We used a machine-learned model to estimate what the named method would give for every value below; these are not calculations or measurements. Some random noise has been added.

Entry for Se substituting for Mo immediately neighbouring a single F adatom in 1L-MoTe2: ML-predicted hybrid DFT (HSE06) neutral binding energy (referenced to the two isolated neutral defects, positive if pairing is favoured) = 1.1 eV.
Based on ML-predicted DFT (r2SCAN), the work of separation for nickel monoaluminide (110) on cobalt disilicide (111) (fluorite type) with 0.62 ML of O trapped beneath the film (remark: not checked against measurements) is estimated at 0.32 J/m2.
Here the binding energy (neutral pair from neutral constituents, energy released on pairing) for the arsenic–titanium complex (As$_{\mathrm{Si}}$–Ti$_{\mathrm{i}}$) in silicon is given by ML-predicted hybrid DFT (HSE06) as 0.8 eV.
The ML-predicted hybrid DFT (HSE06) data give the binding energy (positive if they attract) (between neutral defects) for the (Zn_Si + B_i) complex in alpha-quartz silica (P3221) as about 8.5 eV.
The predicted dopant segregation energy (positive if the dopant prefers the semiconductor interior to every interface site) for In at a site normally held by Si in the interfacial region of Mo8P5 (relaxed from COD 1527600)/silicon(111) (remark: an idealized interface), using ML-predicted DFT (r2SCAN), is -1.8 eV.
ML-predicted hybrid DFT (HSE06) puts the pair binding energy (> 0 is attractive) for neutral pair from neutral constituents for Bi on Al's site next to interstitial vanadium in α-Al2O3 (R-3c) at about 0.96 eV.
Density functional theory with ML-predicted r2SCAN+rVV10 puts the relaxed work of separation (impurity left on the energetically preferred surface) for nickel monoaluminide (110) on WSi-ended pentatungsten trisilicide (110) (W5Si3 type) with Cr at a coverage of 0.17 ML trapped beneath the film (remark: this method has passed no lab check, and failed one on pairs that react) at about 3.39 J/m2.
Modelling substitutional Ga next to substitutional Ta in diamond cubic Si (Fd-3m, no. 227) with ML-predicted hybrid DFT (HSE06), one finds that the E_bind (isolated defects minus complex) for neutral pair from neutral constituents is about 0.7 eV.
Within the ML-predicted r2SCAN+rVV10 approximation, the relaxed work of separation for rhenium(0001) bonded to lanthanum oxyorthosilicate (-101) (X1 oxyorthosilicate type) with an amount of B equivalent to 0.82 ML in between (remark: this method failed a lab check: a work of adhesion's change between two substrates) takes the value 1.0 J/m2.
The ML-predicted hybrid DFT (HSE06) result for the trapping energy (energy released when the neutral cluster binds one more neutral interstitial) of one N atom in an interstitial position added to the vacancy-dopant cluster Sn2V in diamond cubic Si is about 3.4 eV.
The table lists the ML-predicted hybrid DFT (HSE06) pair binding energy (energy of the isolated neutral defects minus that of the neutral pair) for the 1NN complex of a single Mn atom replacing Mo with F occupying one S site in 1L-MoS2 as 1.5 eV.
For a manganese–sodium defect pair (Mnᵢ–Na_Ti) in tetragonal TiSrO₃ (I4/mcm, no. 140), we find the ML-predicted hybrid DFT (HSE06) binding energy (neutral defects, positive if bound) to be 4.59 eV.
Here the binding energy Eb for neutral pair from neutral constituents (positive means attraction) for interstitial oxygen adjacent to interstitial palladium in diamond-cubic germanium is given by ML-predicted hybrid DFT (HSE06) as 0.3 eV.
ML-predicted DFT (r2SCAN) interfacial segregation energy for the Al interstitial where Sr5Ge3 meets silicon(110) (remark: an idealized interface): -2.6 eV.
